| Crystal | Symmetry | Method | Result |
|---|---|---|---|
| tetragonal Zn₃Ta₂S₇ | I4/mmm | ML-r²SCAN+rVV10 | unscreened plasma energy of free electrons 3.2 eV |
| cubic Ra₁₀Y₅Ta₃Nb₂O₃₀ | Fm3̄m | ML-r²SCAN shifted to the HSE06 gap | Abbe number 33 |
| tetragonal Y₃Mn₂Al₆Ge₆Ru₃Pt₃ | I4̄m2 | ML-DFT-r2SCAN | reflectance (450 nm) 46 % |
| Tl3InBr4 | I4/mmm | ML-r²SCAN+rVV10 | distance to the next conduction band 0.2 eV |